compound	space group	functional	result
BaLaFe3O7	#35	ML-r2SCAN+U	effective hole mass 5 m0
Zn3CaTe4	#121	ML-r2SCAN+rVV10	effective hole mass 0.8 m0
KTlCdF6	#149	ML-DFT (r2SCAN)	effective hole mass 15 m0
Sr3Al4Si3B2O18	#15	ML-DFT (r2SCAN)	effective hole mass 14 m0
C3K5N5O	P21/c	ML-r2SCAN+rVV10	effective hole mass 9 m0
V3Ag9IrI6F23	P3	ML-r2SCAN+rVV10	effective hole mass 3.0 m0
Hg3CrO6	#160	ML-r2SCAN+rVV10	effective hole mass 2.0 m0
AgHgTeCl	#55	ML-r2SCAN+rVV10	effective hole mass 0.9 m0
Sc2TiSnO6	#2	ML-r2SCAN+rVV10	effective hole mass 1.8 m0
Tl3GeTe3	#20	ML-r2SCAN+rVV10	effective hole mass 0.6 m0
Fr2HgI2F2	#139	ML-r2SCAN+rVV10	effective hole mass 1.9 m0
Mg4BeSeS4	#58	ML-HSE06 with spin-orbit coupling where it matters, averaged at 300 K, over all directions	average effective mass of holes with the HSE06 hybrid functional 1.0 m0
KTa(VO4)2	R3	ML-DFT (r2SCAN)	effective hole mass 6 m0
Fr4Th2In3Br15Cl6	#2	ML-r2SCAN+rVV10	effective hole mass 6 m0
GaMoSe3F	#156	ML-r2SCAN+rVV10	effective hole mass 1.1 m0
Li7Cr13In3RhO30	#216	ML-r2SCAN+U	effective hole mass 12 m0